Approximate values from a learned model for known or invented materials (not calculations)

compound, symmetry, theory, index of refraction n for 589 nm light
HgSr2F6, #71, ML-r²SCAN shifted to the HSE06 gap, 1.6